formula; symmetry; functional; remark; result
MgSn2B2O8; Pm, no. 6; ML-r2SCAN+rVV10; -; electron effective mass 0.4 m_e
amorphous 38TiO2–32SiO2–30GeO2 (mol%); -; ML-r2SCAN+rVV10; a learned potential made the glass; density 3.2 g/cm³
W9Re2N18 (10-10) surface; P-62m, no. 189; ML-PBEsol; -; work function 5.0 eV
CaAu2Zn; Pnma, no. 62; ML-r²SCAN; -; predicted band gap 0.0 eV